Surrogate-model predictions

Calculations on Fe(110) on C(110) (diamond structure) with ML-predicted r2SCAN+rVV10 (remark: this method failed its lab check) yield a work of separation of 5.06 J/m².

With ML-predicted r2SCAN+rVV10, we obtain for R-3m PdCoO$_{2}$(01-12)/P6$_{3}$/mmc Ti$_{2}$InN(10-10) a work of separation of 2.16 J/m².